Estimates, from a fitted model

For each compound: ML-estimated fundamental gap [eV]; ML-estimated average volume per atom [Å³]
rhombohedral TlHoS₂ (space group R3̄m, rhombohedral) 2.0, 25.6
Sr₄As₃S₈Cl 2.3, 25.1
AgIn0.06Ga0.94Se2 1.7, 24.5
Cs₂Zn₃P₄O₁₄ 6.1, 16.06
CsPbI₁.₉₂Br₁.₀₈ 2.0, 43.2
HfMnN₂ 1.6, 11.32
Bi17As5Pb5O43 2.8, 15.92
Cr₀.₉₂Mo₀.₀₈VO₄ 2.5, 11.83